# Values estimated by a neural network for possibly hypothetical materials (not first-principles results)

BeCd2ZnTe4 (I-4) by ML-DD-r2SCANH with spin-orbit coupling => estimated band-gap energy 2.29 eV
ordered In0.75Ga0.25Bi (P-43m) by ML-hybrid DFT (HSE06) => estimated band-gap energy 0.00 eV